Formula, Space group, Theory, Remark, Result
trigonal silver manganese protactinium bromide (AgMn₂PaBr₆), #164, ML-r²SCAN+rVV10, -, hole eff. mass 11.0 m₀
rhombohedral Cs-Na-Hg-Pd compound Cs₃Na₉Hg₈Pd₁₆, #160, ML-DFT-r2SCAN, -, rigidity modulus 14.4 GPa
amorphous SiO2/HfO2 with an oxide layer of Pm, -, ML-DFT-r2SCAN, a learned potential made the glass; this method failed a lab check; the HfO2 is largely crystalline, threshold voltage shift -0.546 V
tetragonal Na-Co-Sn-Bi compound Na₆Co₆Sn₅Bi₅(001) surface, #123, ML-r²SCAN+rVV10, -, electron work function 2.61 eV